Estimates from a network trained on simulations for known or invented materials (not simulated directly).

amorphous Sn68Si17Zn15 oxide was studied in ML-r2SCAN meta-GGA (remark: a learned potential made the glass), where its static dielectric constant equals 12.7. amorphous 43.4SiO2-15.8K2O-15.8Al2O3-25MgO (mol%) was studied in ML-r2SCAN meta-GGA (remark: a learned potential made the glass), where its static dielectric constant equals 6.66. amorphous Hf55Sc39Si6 oxynitride with 50% N was studied in ML-r2SCAN meta-GGA (remark: a learned potential made the glass), where its static dielectric constant equals 23.4. Within ML-r2SCAN meta-GGA, amorphous 21.2Ta2O5-31.5ZrO2-29.1BaO-18.2TiO2 (mol%) (remark: a learned potential made the glass) is found to have a static dielectric constant of 18.3. Within ML-r2SCAN meta-GGA, amorphous 33.3ZrO2-31.1SiO2-24.4HfO2-11.1La2O3 (mol%) (remark: a learned potential made the glass) is found to have a static dielectric constant of 16.2. Within ML-r2SCAN meta-GGA, a-Sb15Ge12Se29Te44 (remark: a learned potential made the glass) is found to have a static dielectric constant of 24.1. amorphous As89Si5Ir3W3 oxide was studied in ML-r2SCAN meta-GGA (remark: a learned potential made the glass), where its static dielectric constant equals 8.9. Within ML-r2SCAN meta-GGA, amorphous 81.9WO3-6.4Ga2O3-11.7ZnO (mol%) (remark: a learned potential made the glass) is found to have a static dielectric constant of 9.8. a-Ge49Sb14Se29Te8 was studied in ML-r2SCAN meta-GGA (remark: a learned potential made the glass), where its static dielectric constant equals 25.7. Within ML-r2SCAN meta-GGA, a-Si89H11 (2.226 g/cc) (remark: a learned potential made the glass) is found to have a static dielectric constant of 15.2. Within ML-r2SCAN meta-GGA, a-W55N32H10C3 (2.497 g/cc) (remark: a learned potential made the glass) is found to have a static dielectric constant of 16.3. amorphous 71.8SiO2-18.6B2O3-9.6Al2O3 (mol%) was studied in ML-r2SCAN meta-GGA (remark: a learned potential made the glass), where its static dielectric constant equals 4.00. amorphous Fe82La18 oxide was studied in ML-r2SCAN meta-GGA (remark: a learned potential made the glass), where its static dielectric constant equals 17.4. Within ML-r2SCAN meta-GGA, amorphous 82.5HfO2-14.4MgO-3.1La2O3 (mol%) (remark: a learned potential made the glass) is found to have a static dielectric constant of 18.9. amorphous 90ZrO2-10GeO2 (mol%) was studied in ML-r2SCAN meta-GGA (remark: a learned potential made the glass), where its static dielectric constant equals 22.2. amorphous Ge11Sb13Se70S6 was studied in ML-r2SCAN meta-GGA (remark: a learned potential made the glass), where its static dielectric constant equals 12.2. Within ML-r2SCAN meta-GGA, amorphous 67.5SiO2-32.5Sc2O3 (mol%) (remark: a learned potential made the glass) is found to have a static dielectric constant of 9.6. a-Si0.61Al0.23Ba0.16O0.546N0.786 was studied in ML-r2SCAN meta-GGA (remark: a learned potential made the glass), where its static dielectric constant equals 9.5. amorphous Mo68Pb32 oxide was studied in ML-r2SCAN meta-GGA (remark: a learned potential made the glass), where its static dielectric constant equals 17.0. amorphous 64HfO2-22SiO2-14WO3 (mol%) was studied in ML-r2SCAN meta-GGA (remark: a learned potential made the glass), where its static dielectric constant equals 12.6. Within ML-r2SCAN meta-GGA, amorphous 44.9Ta2O5-24.6Y2O3-30.5HfO2 (mol%) (remark: a learned potential made the glass) is found to have a static dielectric constant of 19.1. Within ML-r2SCAN meta-GGA, a-As12Si5Se58S25 (remark: a learned potential made the glass) is found to have a static dielectric constant of 7.37. a-Ga22Ge9Se36Te33 was studied in ML-r2SCAN meta-GGA (remark: a learned potential made the glass), where its static dielectric constant equals 16.8. Within ML-r2SCAN meta-GGA, amorphous 94HfO2-6BaO (mol%) (remark: a learned potential made the glass) is found to have a static dielectric constant of 18.4. Within ML-r2SCAN meta-GGA, a-Sn0.96Si0.04O0.651N0.899 (remark: a learned potential made the glass) is found to have a static dielectric constant of 22.2. amorphous Hf81N19 oxynitride with 67% N was studied in ML-r2SCAN meta-GGA (remark: a learned potential made the glass), where its static dielectric constant equals 26.1. Within ML-r2SCAN meta-GGA, amorphous Hf59Al20Zr17Nb4 oxide (remark: a learned potential made the glass) is found to have a static dielectric constant of 18.4. amorphous W19As11Te70 was studied in ML-r2SCAN meta-GGA (remark: a learned potential made the glass), where its static dielectric constant equals 22.9. Within ML-r2SCAN meta-GGA, a-Si72O28 (1.836 g/cc) (remark: a learned potential made the glass) is found to have a static dielectric constant of 9.7. amorphous In62Ag25Hf8Al5 oxide was studied in ML-r2SCAN meta-GGA (remark: a learned potential made the glass), where its static dielectric constant equals 16.9. amorphous 41.8In2O3-29.8SnO2-28.4GeO2 (mol%) was studied in ML-r2SCAN meta-GGA (remark: a learned potential made the glass), where its static dielectric constant equals 14.4. amorphous 52.7Ta2O5-29SiO2-18.3BaO (mol%) was studied in ML-r2SCAN meta-GGA (remark: a learned potential made the glass), where its static dielectric constant equals 14.4.